Surrogate-model predictions.

CsDyGeS₄ (space group P2₁2₁2₁, orthorhombic) was studied in ML-r²SCAN+rVV10 and r²SCAN, where its max. longitudinal piezo coefficient e equals 0.00 C/m2.
Within ML-r²SCAN and HSE06, La₃AlO₆ (lanthanum aluminum oxide) (space group Cmc2₁, orthorhombic) is found to have a max. longitudinal piezo coefficient e of 0.20 C/m2.
Within ML-r²SCAN+rVV10 and r²SCAN, Ca₂CdZn₂Te₅ (calcium cadmium zinc telluride) (space group I4̄m2, tetragonal) is found to have a max. longitudinal piezo coefficient e of 0.18 C/m2.
La₃ZnAlS₇ (lanthanum zinc aluminum sulfide) (space group P6₃, hexagonal) was studied in ML-r2SCAN, where its max. longitudinal piezo coefficient e equals 1.51 C/m2.
Within ML-r²SCAN+U and HSE06, ZrTa₂O₆ (zirconium tantalum oxide) (space group Cm, monoclinic) is found to have a max. longitudinal piezo coefficient e of 1.29 C/m2.
Within ML-r²SCAN+rVV10 and r²SCAN, DyRbS₄Si (space group P2₁2₁2₁, orthorhombic) is found to have a max. longitudinal piezo coefficient e of 0.01 C/m2.
Within ML-r2SCAN, SrCuSc₂O₄ (strontium copper scandium oxide) (space group P6̄m2, hexagonal) is found to have a max. longitudinal piezo coefficient e of 0.14 C/m2.
Within ML-r2SCAN, CeZr₃O₈ (cerium zirconium oxide) (space group P1, triclinic) is found to have a max. longitudinal piezo coefficient e of 1.99 C/m2.
Within ML-r²SCAN+rVV10 and r²SCAN, Ba3Mg6Al2Zn6Te15S3 (space group I222) is found to have a max. longitudinal piezo coefficient e of 0.14 C/m2.
LaHfF7 (space group P21) was studied in ML-r2SCAN, where its max. longitudinal piezo coefficient e equals 0.31 C/m2.
Within ML-r2SCAN, Mg₃P₂Se₂Sn (space group P4̄m2, tetragonal) is found to have a max. longitudinal piezo coefficient e of 0.20 C/m2.
KPbN (potassium lead nitride) (space group P6₃mc, hexagonal) was studied in ML-r²SCAN+rVV10 and r²SCAN, where its max. longitudinal piezo coefficient e equals 0.40 C/m2.
Within ML-r2SCAN, In₄Ga₃AlSe₈ (indium gallium aluminum selenide) (space group P1, triclinic) is found to have a max. longitudinal piezo coefficient e of 0.47 C/m2.
Within ML-r²SCAN+rVV10 and r²SCAN, O₇SeTe₂ (space group Pmn2₁, orthorhombic) is found to have a max. longitudinal piezo coefficient e of 0.94 C/m2.
GaN₄PRa₂ (space group R3m, rhombohedral) was studied in ML-r2SCAN, where its max. longitudinal piezo coefficient e equals 0.41 C/m2.
InN₄PZn₂ (space group I4̄, tetragonal) was studied in ML-r2SCAN, where its max. longitudinal piezo coefficient e equals 0.68 C/m2.